Au3Cu on 6H-SiC(000-1) | ML-r2SCAN meta-GGA | interfacial energy 1.38 J/m²
amorphous In₀.₆₆Al₀.₂Ga₀.₁₄O₁.₅ | ML-r2SCAN+rVV10 (remark: a learned potential made the glass) | Young's modulus E 113 GPa
rhombohedral Ba₂SrSO₆(10-14) surface (space group R-3m, No. 166), from the bulk band edges | ML-r2SCAN+U | IP 4.63 eV
C2H8Li2N10O3 (space group P-1) | ML-r2SCAN+rVV10 | estimated bandgap energy 4.39 eV
monoclinic cesium rubidium zinc bromide CsRbZnBr₄ (space group P2₁/m, No. 11) | ML-HSE06 hybrid DFT | estimated bandgap energy 4.99 eV
amorphous In₀.₄₉Hf₀.₄₆Pb₀.₀₅O₁.₇₀₅ | ML-r2SCAN+rVV10 (remark: a learned potential made the glass) | E_form -2.76 eV per atom
BaGe2MnSe4 (space group Cmcm) | ML-HSE06 hybrid DFT | estimated bandgap energy 1.04 eV
orthorhombic magnesium tantalum nitride Mg₂TaN₃ (space group Cmce, No. 64) | ML-r2SCAN meta-GGA | average electron effective mass 0.57 m_0
tetragonal strontium indium tantalum nitride SrIn₂Ta₂N₆(103) surface (space group I4/mmm, No. 139), from the bulk band edges | ML-r2SCAN meta-GGA | IP 4.02 eV
amorphous Ge₀.₃₃As₀.₂₈Te₀.₂₉Se₀.₁ | an ML model of a learned potential | density ρ 5.00 g/cm3
MnCo5Pt6 (space group P2/m) | ML-r2SCAN meta-GGA | estimated bandgap energy 0.00 eV
orthorhombic hafnium tantalum silicide HfTa₂Si(101) surface (space group Cmcm, No. 63) | ML-r2SCAN meta-GGA | r²SCAN adsorption energy of F -2.61 eV